| Crystal | Symmetry | Case | Theory | Remark | Trap level E_t − E_v (+/0) [eV] |
|---|---|---|---|---|---|
| orthorhombic Cd1 O5 Se2 | Pbcn, no. 60 | missing O atom (VO) | ML-DD-RSH-CAM | further charges may be stable | 2.74 |
| luzonite-type InGa3N4 | - | Cu in an interstitial position (Cu_i) | ML-HSE06 | further charges may be stable | 2.18 |
| Bi2O3 | Pccn | Sb on Bi's site | ML-HSE06 | further charges may be stable | 1.08 |
| stillwellite-type LaSiBO5 | P31, no. 144 | As atom occupying a Si lattice site (AsSi) | ML-HSE06 | further charges may be stable | 3.84 |